Compound; Space group; Functional; Shear modulus μ [GPa]
Sc4AuC2As; P-6m2; ML-DFT-r2SCAN; 56
C6H4N6S2; P-1; ML-r2SCAN+D4; 6.6
Ag3SbO3; P-3; ML-r2SCAN+rVV10; 15.8
Sc5S3; Immm; ML-DFT-r2SCAN; 45.9